Learned estimates of DFT results for possibly hypothetical materials (not calculations)

Calculations on a-Fe77Co16P7 with ML-r²SCAN (remark: a learned potential made the glass) yield a mass density of 7.6 g/cm3.

Calculations on non-crystalline (SnO2)0.82(SiO2)0.18 with ML-r2SCAN+rVV10 (remark: a learned potential made the glass) yield a mass density of 5.8 g/cm3.

With ML-r²SCAN, we obtain for a-Fe52Ta11W8B29 (remark: a learned potential made the glass) a mass density of 10.2 g/cm3.

Calculations on non-crystalline (HfO2)0.72(MgO)0.21(TiO2)0.07 with ML-r2SCAN+rVV10 (remark: a learned potential made the glass) yield a mass density of 8.2 g/cm3.

With ML-r2SCAN+rVV10, we obtain for amorphous Nb41Al38Fe21 oxide (remark: a learned potential made the glass) a mass density of 4.2 g/cm3.

Calculations on non-crystalline Si0.69Al0.31O1.581N0.176 with ML-r2SCAN+rVV10 (remark: a learned potential made the glass) yield a mass density of 2.5 g/cm3.

With ML-r2SCAN+rVV10, we obtain for non-crystalline In39Te61 (remark: a learned potential made the glass) a mass density of 5.7 g/cm3.

Calculations on amorphous Hf49Si24Al15Fe12 oxide with ML-r2SCAN+rVV10 (remark: a learned potential made the glass) yield a mass density of 6.4 g/cm3.

With ML-r2SCAN+rVV10, we obtain for non-crystalline (HfO2)0.84(TeO2)0.16 (remark: a learned potential made the glass) a mass density of 8.6 g/cm3.

With ML-r2SCAN+rVV10, we obtain for non-crystalline (Y2O3)0.53(Lu2O3)0.47 (remark: a learned potential made the glass) a mass density of 7.0 g/cm3.

With ML-r2SCAN+rVV10, we obtain for non-crystalline (La2O3)0.596(Ta2O5)0.25(Al2O3)0.077(SiO2)0.077 (remark: a learned potential made the glass) a mass density of 6.6 g/cm3.

With ML-r2SCAN+rVV10, we obtain for non-crystalline (In2O3)0.441(Nb2O5)0.254(SnO2)0.305 (remark: a learned potential made the glass) a mass density of 6.2 g/cm3.

With ML-r2SCAN+rVV10, we obtain for amorphous B94Fe6 oxynitride with 63% N (remark: a learned potential made the glass) a mass density of 2.4 g/cm3.

Calculations on non-crystalline Ga27Ge35As8Se30 with ML-r2SCAN+rVV10 (remark: a learned potential made the glass) yield a mass density of 5.0 g/cm3.

With ML-r2SCAN+rVV10, we obtain for non-crystalline (HfO2)0.67(SiO2)0.258(Al2O3)0.031(BaO)0.041 (remark: a learned potential made the glass) a mass density of 7.1 g/cm3.

Calculations on non-crystalline Ge6Sb26Se68 with ML-r2SCAN+rVV10 (remark: a learned potential made the glass) yield a mass density of 4.9 g/cm3.